Estimates, from a fitted model

For each compound: ML-estimated Debye temperature θ_D [K]; ML-estimated polycrystalline bulk modulus [GPa]; ML-estimated heat of formation [eV atom⁻¹]
CaSb4 190 35.2 -0.42
LaN2P1.77Ge0.23 430 103 -1.0
TiNbCrTe 320 124 -0.36
LaNi4Ge2Ir 290 146 -0.51
Hf0.85Ta0.15 200 108 -0.02
Ho2SrSi2 300 62 -0.71
YCu9Pt2 300 142 -0.24
Hf4Rh2S (No. 227) 190 163 -1.0
AgLaMg 190 47.0 -0.26
YSbTe 250 66 -1.3
Sr3KNb2O9 390 86 -3.1
SmRh3Pd2 310 169 -0.41
Sr2Cr3(SbO)2 270 65 -1.4
EuAu4Ge3 (No. 123) 170 88 -0.34
LaSi0.17Ni4.83 370 139 -0.29
SrPdFeP2 290 72 -0.8
KH4C4IO3Cl2 190 10.7 -0.75
BaCo6 290 92 0.05
BaIr2As2 240 83 -0.70
(NH4)3RuO8 320 19.8 -0.75
PrCuRh 220 101 -0.48
As5Li4Si4 330 44.4 -0.44
SePt 190 104 -0.32
K2Co3S4 250 31.9 -0.9